Surrogate-model predictions

When the B2 PrMg (100)/cubic GaP (111)A interface is calculated with ML-estimated r²SCAN+rVV10 (remark: this method failed a lab check: work of separation), the work of separation is 2.39 J/m^2.

We ran ML-estimated r²SCAN+rVV10 on the hexagonal Re (0001)/pyroxene-type BiGaO3 (010) interface (remark: this method failed a lab check: work of separation) and found that its work of separation is 0.79 J/m^2.

When Fm-3m Ac(110) on F-43m YNiBi(110) is calculated with ML-estimated r²SCAN+rVV10 (remark: this method failed a lab check: work of separation), the work of separation is 1.66 J/m^2.

When the tetragonal Ta5Si3 (101)/L12 NbIr3 (111) interface is calculated with ML-estimated r²SCAN+rVV10, the work of separation is 5.01 J/m^2.

When the orthorhombic PdSi (011)/hexagonal Re (0001) interface is calculated with ML-estimated r²SCAN+rVV10, the work of separation is 3.51 J/m^2.

We ran ML-estimated r²SCAN+rVV10 on Fm-3m Cu(111) on P4/nmm ZrSiS(001) and found that its work of separation is 1.27 J/m^2.

We ran ML-estimated r²SCAN+rVV10 on the cubic LaPd3 (100)/tetragonal Ta2Ni (110) interface and found that its work of separation is 4.47 J/m^2.

We ran ML-estimated r²SCAN+rVV10 on the Pt3Sn (111)–SrMoO4 (001) (scheelite type) interface (remark: this method failed a lab check: a work of adhesion's change between two substrates) and found that its work of separation is 0.7 J/m^2.

When the orthorhombic NbB (001)/tetragonal Nd2O2Te (103) interface is calculated with ML-estimated r²SCAN+rVV10 (remark: this method failed a lab check: work of separation), the work of separation is 1.59 J/m^2.

We ran ML-estimated r²SCAN+rVV10 on the hexagonal SrCuAs (10-10)/cubic InP (110) interface and found that its work of separation is 1.03 J/m^2.

When the Pt3Sn (111)–TiAl-terminated Ti3AlN (001) (antiperovskite type) interface is calculated with ML-estimated r²SCAN+rVV10 (remark: this method has passed no lab check, and failed one on pairs that react), the work of separation is 3.73 J/m^2.

We ran ML-estimated r²SCAN+rVV10 on the Y (0001)–MgF2 (110) (rutile type) interface (remark: this method failed a lab check: a work of adhesion's change between two substrates) and found that its work of separation is 0.96 J/m^2.